Estimates, from a fitted model

# ML-estimated volume per atom [Å³/atom]
LuInO$_{3.9}$Se$_{0.1}$ | 12.28
GaHoAs$_{2}$ | 21.9
WSn$_{3}$K$_{2}$Se$_{2}$Cl$_{8}$ | 28.1
CoPrAs$_{2}$ | 19.43
BH4N3O2 | 9.01
TeCrH9Na3OF4 (P212121) | 12.21
TaRuH$_{7}$C$_{4}$Cl$_{2}$O$_{2}$ | 12.87
CoIn | 15.56
Mg$_{16}$Na$_{6}$Si$_{7}$ | 22.4
PdNi2 (Cmc21) | 12.31
Cd3Ru | 18.77
Zn$_{3}$H$_{16}$C$_{3}$Se$_{4}$N$_{2}$S$_{14}$ | 16.48
CuGe$_{14}$Mo$_{2}$H$_{12}$N$_{6}$O$_{2}$ | 14.63
V$_{4}$Li$_{4}$Ge$_{2}$H$_{2}$O$_{17}$ | 11.23
Ge$_{6}$H$_{9}$NO$_{6}$ (No. 9) | 12.25
Ag$_{3}$P | 17.45
Ho2GeSO4 | 14.33
Ca3MnZn0.92Co0.08O6 | 11.73
Li3CO3F | 9.79
BiCuO$_{2}$ | 16.07
Er0.02Yb0.1VEu0.0176Gd0.8624O4 | 13.80
W$_{2}$FeGd$_{2}$S$_{2}$O$_{14}$ | 13.36
NaBH6C4N2F4 | 10.39
Nb$_{2}$O | 14.04
CoZrGe (No. 62) | 15.50
TlCo2O2 | 14.24
TbRb$_{2}$H$_{5}$Cl$_{2}$O$_{12}$ | 13.01
C$_{3}$ClCrH$_{7}$N$_{0.05}$P$_{0.95}$Sn | 12.79
KZnAsSe3 (P21/c) | 27.8
Fe$_{4}$Be$_{3}$Ge$_{3}$TeS$_{12}$ | 19.67
Sn$_{3}$Zn$_{2}$Al$_{2}$Na$_{4}$O$_{12}$ | 12.41
Au2Sb | 20.0